Surrogate-model predictions

* NiAl(110) on PbWO4(001) (scheelite structure): ML-predicted r²SCAN+rVV10 (remark: this method failed a lab check: a work of adhesion's change between two substrates) ideal work of separation (W_sep) 0.72 J/m2
* film of Nb₃Te₄(10-10) (P6₃/m) on NbGa₃(001) (I4/mmm): ML-predicted r²SCAN+rVV10 separation work 1.45 J/m2
* film of Pt(110) (Fm-3m) on CaSe(100) (Fm-3m): ML-predicted r²SCAN+rVV10 (remark: this method failed a lab check: work of separation) separation work 1.64 J/m2
* film of CaCd₂P₂(10-11) (P-3m1) on Al₂O₃(11-23) (R-3c): ML-predicted r²SCAN+rVV10 separation work 1.28 J/m2
* Fd-3m MgCu2(100) on Pm-3m MgPd(100): ML-predicted r²SCAN+rVV10 separation work 2.99 J/m2
* Ca(001) on HfSi2(101) (C49 structure): ML-predicted r²SCAN+rVV10 (remark: this method has passed no lab check, and failed one on pairs that react) ideal work of separation (W_sep) 1.85 J/m2
* Fm-3m Ag(110) on Pm-3m YPd3(111): ML-predicted r²SCAN+rVV10 separation work 2.34 J/m2
* film of NdPt₂(100) (Fd-3m) on CuBr(100) (F-43m): ML-predicted r²SCAN+rVV10 (remark: this method failed a lab check: work of separation) separation work 2.06 J/m2
* film of LaRh(010) (Cmcm) on Os(0001) (P6₃/mmc): ML-predicted r²SCAN+rVV10 separation work 3.06 J/m2
* I4/mmm In(101) on P4mm BaTiO3(100): ML-predicted r²SCAN+rVV10 (remark: this method failed a lab check: work of separation) separation work 0.73 J/m2
* Sb(0001) on Sn-ended Ti2SnC(0001) (211 MAX structure): ML-predicted r²SCAN+rVV10 (remark: this method has passed no lab check, and failed one on pairs that react) ideal work of separation (W_sep) 0.63 J/m2
* film of Ru(10-10) (P6₃/mmc) on Si₃Ge(110) (P-4m2) [diamond structure (100)]: ML-predicted r²SCAN+rVV10 (remark: this method failed a lab check: work of separation) separation work 4.22 J/m2